{"formula": "melt-quenched amorphous Si0.44Y0.3Al0.26O1.72", "xc": "ML-r2SCAN+rVV10", "remark": "a learned potential made the glass", "volumetric mass density [g/cm3]": 3.46}